Values estimated by a neural network for known or invented materials (not first-principles results)

| Formula | Space group | System | Method | Remark | Result |
|---|---|---|---|---|---|
| glassy Ge27Sb26Te9Se38 (at.%) | - | - | ML-r²SCAN | a learned potential made the glass | static dielectric constant 27 |
| Cu5C3P | Pmmm | - | ML-HSE | - | predicted E_g 0.0 eV |
| rhombohedral perovskite-type LaAlO3(10−10)–Ni(111) interface | - | - | ML-r2SCAN+rVV10 with HSE06 band edges | - | Schottky barrier to the conduction band 2.0 eV |
| Na2RhF5 | P4/mmm | - | ML-r²SCAN | - | effective hole mass 5 m_0 |
| Rh(100)–1L-ZrS2 interface | - | - | ML-r2SCAN+rVV10 | - | W_ad (unrelaxed) 2.3 J/m² |
| HoV3Ga3ClO13 | No. 12 | (110) face | an ML model of the study of adsorption in HSE06+D4 (starting from r2SCAN+rVV10's structures) | - | ΔE_ads(CO) at the HSE06-D4 level -0.6 eV |
| MgCrO3 | No. 63 | neutral Cr monovacancy, Cr-rich growth conditions | ML-r2SCAN+U | - | defect formation enthalpy ΔH_f 8.4 eV |
| ScTi2Al5 | No. 139 | neutral Ti monovacancy, Ti-rich growth conditions | ML-r²SCAN | - | defect formation enthalpy ΔH_f 2.1 eV |